Estimated by a model fitted to DFT

compound, system, theory, result
α-Al2O3, Sn occupying one Al site and Zn on the Al sublattice side by side, ML-estimated HSE06, binding energy of the complex formed via Sn_Al(-1) + Zn_Al(-1) → Sn_Al–Zn_Al(-2) -0.3 eV
wurtzite AlN, nearest-neighbor pair of niobium on the aluminum site and a B_Al substitution, ML-HSE06, reaction energy gain for B_Al(0) + Nb_Al(0) → B_Al–Nb_Al(0) 0.41 eV